Formula; Space group; Method; Real permittivity ε′ at 633 nm
Ba4Ga3In; Pmm2; ML-r²SCAN; 3
Al3Pd4Sc; R-3m; ML-r²SCAN; -4
Ni5Pd; P4/mmm; ML-r²SCAN; -17
AlGa3Mg; Cmcm; ML-r²SCAN; -19